According to ML-r2SCAN+rVV10, orthorhombic GeSe(100)/hexagonal MoS2(0001) has a minimum interfacial distance of 3.32 Å. At the ML-r2SCAN+rVV10 level, tetragonal SnO2(100)/tetragonal Pd4Se(100) shows a minimum interfacial distance of 2.09 Å. At the ML-r2SCAN+rVV10 level, monoclinic MgMoO4(110)/hexagonal Ti3Se4(10-10) shows a minimum interfacial distance of 1.94 Å. At the ML-r2SCAN+rVV10 level, hexagonal Zr3Al3C5(0001)/M'-GdTaO4(001) shows a minimum interfacial distance of 1.80 Å. At the ML-r2SCAN+rVV10 level, Pmmn Ag3Sn(001) on Fm-3m YB12(100) shows a minimum interfacial distance of 2.24 Å. According to ML-r2SCAN+rVV10, Fm-3m MgS(100) on P63mc CdSe(11-20) has a minimum interfacial distance of 2.71 Å. According to ML-r2SCAN+rVV10, tetragonal TiAl(001)/cubic Ir(111) has a minimum interfacial distance of 2.46 Å. According to ML-r2SCAN+rVV10, fcc Rh(110)/trigonal CaMg2Bi2(10-11) has a minimum interfacial distance of 2.56 Å.